A fitted model's guesses for real and hypothetical materials (not first-principles results):

[ML-r2SCAN] TiTa6Al2 (C2/m): longitudinal sound velocity = 4.61 km/s
[ML-r2SCAN] niobium monoarsenide (Pnma): longitudinal sound velocity = 5.83 km/s
[ML-r2SCAN] Ba2Pt3Zn6 (P-62m): longitudinal sound velocity = 3.23 km/s
[ML-r2SCAN] Br3 La4 N1 S3 (C2/m): longitudinal sound velocity = 3.60 km/s
[ML-r2SCAN] Ag3 Cu12 Mg4 Ni1 (P4/mmm): longitudinal sound velocity = 4.68 km/s
[ML-r2SCAN] Co1 La3 Pt1 (C2/m): longitudinal sound velocity = 2.75 km/s
[ML-r2SCAN] YZr4Pd5 (P4/mmm): longitudinal sound velocity = 4.43 km/s
[ML-r2SCAN] Al2 Au1 Mg1 (Cmcm): longitudinal sound velocity = 4.88 km/s
[ML-r2SCAN] As1 P3 Rh7 (P4/nmm): longitudinal sound velocity = 5.58 km/s
[ML-r2SCAN] Mn3FeCo28B24 (Pmm2): longitudinal sound velocity = 7.91 km/s
[ML-r2SCAN] HfPt2 (Fd-3m): longitudinal sound velocity = 4.40 km/s
[ML-r2SCAN] I2 O14 Rb2 Si3 (P6₃22): longitudinal sound velocity = 5.85 km/s